Task: estimate the ML-r²SCAN+rVV10 result for Al(111) on Y2SiO5(001) (X2 oxyorthosilicate structure) (remark: this method failed a lab check).
Answer: W_sep 1.00 J m-2

Task: estimate the ML-r²SCAN+rVV10 result for Pd(111) bonded to B-terminated TiB2(0001) (aluminium diboride type) (remark: this method failed a lab check).
Answer: W_sep 4.51 J m-2

Task: estimate the ML-r²SCAN+rVV10 result for Pb(111) bonded to InTaO4(010) (wolframite type) (remark: this method failed a lab check).
Answer: W_sep 0.68 J m-2

Q: What does ML-r²SCAN+rVV10 give for K(110) bonded to Pd2Si(0001) (Fe2P type) (remark: this method failed a lab check)?
A: The W_sep is 1.25 J m-2.

Q: What does ML-r²SCAN+rVV10 give for AgMg(110) bonded to InTaO4(−111) (wolframite type) (remark: this method failed a lab check)?
A: The W_sep is 1.52 J m-2.

Task: estimate the ML-r²SCAN+rVV10 result for Pd(001) bonded to MoB2(01−12) (rhombohedral MoB2 type) (remark: this method failed a lab check).
Answer: W_sep 4.15 J m-2

Task: estimate the ML-r²SCAN+rVV10 result for RuAl(110) bonded to Sr-terminated SrVO3(001) (cubic perovskite type) (remark: this method failed a lab check).
Answer: W_sep 1.14 J m-2

Task: estimate the ML-r²SCAN+rVV10 result for Rh(001) on Zr-ended CaZrO3(010) (orthorhombic perovskite structure) (remark: this method failed a lab check).
Answer: W_sep 1.82 J m-2

Task: estimate the ML-r²SCAN+rVV10 result for NiAl(110) bonded to Ta2Si(112) (CuAl2 type) (remark: this method failed a lab check).
Answer: W_sep 3.49 J m-2

Q: What does ML-r²SCAN+rVV10 give for Ir(111) on KBr(001) (rock salt structure) (remark: this method failed a lab check)?
A: The W_sep is 0.50 J m-2.

Q: What does ML-r²SCAN+rVV10 give for CoAl(110) bonded to HfSi(111) (FeB type) (remark: this method failed a lab check)?
A: The W_sep is 3.30 J m-2.

Q: What does ML-r²SCAN+rVV10 give for Bi(0001) bonded to TiAl-terminated Ti3AlC(001) (antiperovskite type) (remark: this method failed a lab check)?
A: The W_sep is 1.25 J m-2.

Task: estimate the ML-r²SCAN+rVV10 result for Fe(110) bonded to Y2SiO5(001) (X2 oxyorthosilicate type) (remark: this method failed a lab check).
Answer: W_sep 1.30 J m-2

Task: estimate the ML-r²SCAN+rVV10 result for Bi(0001) bonded to Li3PO4(110) (lithiophosphate type) (remark: this method failed a lab check).
Answer: W_sep 0.21 J m-2

Q: What does ML-r²SCAN+rVV10 give for Pb(111) bonded to Al-terminated Ti2AlC(0001) (211 MAX type) (remark: this method failed a lab check)?
A: The W_sep is 1.23 J m-2.

Task: estimate the ML-r²SCAN+rVV10 result for Pt(001) bonded to B-terminated ZrB2(0001) (aluminium diboride type) (remark: this method failed a lab check).
Answer: W_sep 5.13 J m-2

Q: What does ML-r²SCAN+rVV10 give for Mo(110) bonded to Al-terminated Ti2AlC(0001) (211 MAX type) (remark: this method failed a lab check)?
A: The W_sep is 4.26 J m-2.

Task: estimate the ML-r²SCAN+rVV10 result for CuZn(110) on C-ended MoC(0001) (tungsten carbide structure) (remark: this method failed a lab check).
Answer: W_sep 4.30 J m-2

Task: estimate the ML-r²SCAN+rVV10 result for W(110) bonded to GeO2(100) (rutile structure) (remark: this method failed a lab check).
Answer: W_sep 2.90 J m-2

Q: What does ML-r²SCAN+rVV10 give for Pt(111) on YOF(0001) (rhombohedral oxyfluoride structure) (remark: this method failed a lab check)?
A: The W_sep is 0.54 J m-2.

Q: What does ML-r²SCAN+rVV10 give for Al(111) bonded to NbSi2(11−21) (C40 type) (remark: this method failed a lab check)?
A: The W_sep is 2.53 J m-2.

Q: What does ML-r²SCAN+rVV10 give for AgMg(110) bonded to Al2O3(0001) (corundum structure) (remark: this method failed a lab check)?
A: The W_sep is 1.49 J m-2.

Task: estimate the ML-r²SCAN+rVV10 result for Sn(100) bonded to C(001) (diamond structure) (remark: this method failed a lab check).
Answer: W_sep 2.13 J m-2

Q: What does ML-r²SCAN+rVV10 give for Pt(001) bonded to TiB(101) (FeB type) (remark: this method failed a lab check)?
A: The W_sep is 5.12 J m-2.

Q: What does ML-r²SCAN+rVV10 give for Cu3Au(111) bonded to NbN(110) (rock salt type) (remark: this method failed a lab check)?
A: The W_sep is 2.75 J m-2.

Task: estimate the ML-r²SCAN+rVV10 result for Re(0001) bonded to LaAlO3(10−10) (rhombohedral perovskite type) (remark: this method failed a lab check).
Answer: W_sep 1.22 J m-2

Task: estimate the ML-r²SCAN+rVV10 result for Re(0001) bonded to Si-terminated Ti3SiC2(0001) (312 MAX type) (remark: this method failed a lab check).
Answer: W_sep 4.58 J m-2

Q: What does ML-r²SCAN+rVV10 give for Cu3Au(111) bonded to BaO-terminated BaZrO3(001) (cubic perovskite type) (remark: this method failed a lab check)?
A: The W_sep is 0.81 J m-2.

Task: estimate the ML-r²SCAN+rVV10 result for Li(110) bonded to Ta2C(01−11) (anti-CdI2 type) (remark: this method failed a lab check).
Answer: W_sep 2.10 J m-2

Q: What does ML-r²SCAN+rVV10 give for Pb(111) on TiO2(110) (brookite structure) (remark: this method failed a lab check)?
A: The W_sep is 0.51 J m-2.

Q: What does ML-r²SCAN+rVV10 give for RuAl(110) on SiC(10−10) (4H structure) (remark: this method failed a lab check)?
A: The W_sep is 3.42 J m-2.

Task: estimate the ML-r²SCAN+rVV10 result for RuAl(110) bonded to YF3(001) (β-YF3 type) (remark: this method failed a lab check).
Answer: W_sep 0.74 J m-2